| Compound | Space group | Method | Interband ε2 (0.75 eV) |
|---|---|---|---|
| ScSn5V | P4/mmm | ML-r2SCAN meta-GGA | 56 |